To the reader: each result here is what a machine-learned model estimates the named functional would give, not a calculation or measurement. Some random noise has been added.

Modelling the nearest-neighbour pair of P substituting for Se and Y occupying one Zn site in zinc-blende ZnSe with ML-HSE06, one finds that the binding energy (neutral pair relative to its separate neutral parts, positive if bound) is 2.57 eV.
The defect-defect binding energy for the first-neighbour pair formed by the H_i defect and an interstitial Ti atom in Si (Fd-3m) (remark: all defects neutral), according to ML-HSE06, is 1.93 eV.
The table lists the ML-r2SCAN separation energy per unit area (after relaxation, impurity kept on the side that minimizes the energy) for a layer of Sc(0001) on a substrate of TaN-ended Ta2N(11-21) (ε-Fe2N structure) with a sheet density of 9.8e14 Cl atoms per cm² sandwiched between them (remark: not checked against measurements) as 0.51 J/m2.
Note on one Al atom in an interstitial position directly beside Zn at a site normally held by Si in SiGe (remark: all defects neutral): pair binding energy with ML-HSE06 is 2.43 eV.
Going by ML-r2SCAN, the relaxed film-substrate work of separation for the Cu3Au(111)-on-Co-ended CoSi(111) (FeSi structure) interface carrying N at 13.1 atoms per nm² (remark: not checked against measurements) should be 0.93 J/m2.
Note that the ML-r2SCAN+rVV10 relaxed separation work for the TiAl(101)/rutile-type IrO2(100) boundary decorated with 1.3e15 Cr atoms per square centimetre (remark: this method has passed no lab check, and failed one on pairs that react) is 3.4 J/m2.
When an interstitial B atom in the first coordination shell of Al on the Si sublattice in silicon is treated with ML-HSE06, the pair binding energy (neutral charge states, negative if unbound) is about 2.17 eV.
Turning to P occupying one Ge site and a single B interstitial in adjacent positions in the SiGe (F-43m) lattice (remark: all defects neutral), the ML-HSE06 defect-pair binding energy amounts to 1.7 eV.
